# Output of a DFT surrogate for known or invented materials (not simulated directly)

Calculations on amorphous Se0.62Ag0.29Ta0.09 with ML-r²SCAN with HSE06's shift (remark: a learned potential made the glass; this method failed a lab check) yield an estimated Tauc gap of 1.1 eV. With ML-r²SCAN with HSE06's shift, we obtain for amorphous Al0.58Te0.42O1.71 (remark: a learned potential made the glass; this method failed a lab check) an estimated Tauc gap of 4.0 eV. With ML-r²SCAN with HSE06's shift, we obtain for amorphous silicon aluminum oxynitride (Al/(Si+Al) = 0.48, N/(N+O) = 0.32) (remark: a learned potential made the glass; this method failed a lab check) an estimated Tauc gap of 5.4 eV. Calculations on amorphous B0.52As0.34Se0.14 with ML-r²SCAN with HSE06's shift (remark: a learned potential made the glass; this method failed a lab check) yield an estimated Tauc gap of 1.9 eV. Calculations on amorphous Te0.38S0.35Ge0.27 with ML-r²SCAN with HSE06's shift (remark: a learned potential made the glass; this method failed a lab check) yield an estimated Tauc gap of 0.9 eV. Calculations on amorphous Si0.72Zr0.19Al0.09O1.96 with ML-r²SCAN with HSE06's shift (remark: a learned potential made the glass; this method failed a lab check) yield an estimated Tauc gap of 5.9 eV. Calculations on amorphous Se0.68Ge0.21Sb0.11 with ML-r²SCAN with HSE06's shift (remark: a learned potential made the glass; this method failed a lab check) yield an estimated Tauc gap of 1.7 eV. With ML-r²SCAN with HSE06's shift, we obtain for amorphous Se0.59In0.25Ge0.16 (remark: a learned potential made the glass; this method failed a lab check) an estimated Tauc gap of 1.3 eV.